Estimates for ideal, clean interfaces

Crystal	Theory	Remark	Work of separation [J/m²]
cubic NdSe(100) on a cubic BaSe(100) substrate	ML-predicted r2SCAN+rVV10	this method failed a lab check: work of separation	0.49
Pm-3m MgAu(110) on Pm-3m YAg(111)	ML-predicted r2SCAN+rVV10	-	2.09